# ML estimates (not simulated directly)

Crystal & Functional & Remark & Estimated band gap energy by the Tauc method [eV] \\
\hline
a-Mg$_{0.6}$Hf$_{0.4}$O$_{1.089}$N$_{0.207}$ & ML-r2SCAN with HSE06's shift & a learned potential made the glass; this method failed a lab check & 4.23 \\
a-Al$_{0.55}$Si$_{0.3}$La$_{0.15}$O$_{1.18}$N$_{0.314}$ & ML-r2SCAN with HSE06's shift & a learned potential made the glass; this method failed a lab check & 5.27 \\
a-Te$_{0.53}$La$_{0.34}$Zn$_{0.09}$Zr$_{0.04}$O$_{1.353}$N$_{0.258}$ & ML-r2SCAN with HSE06's shift & a learned potential made the glass; this method failed a lab check & 3.33 \\
non-crystalline Sn-Zn-Ge-O (cation ratio Sn:Zn:Ge = 53:26:21) & ML-r2SCAN with HSE06's shift & a learned potential made the glass; this method failed a lab check & 2.45 \\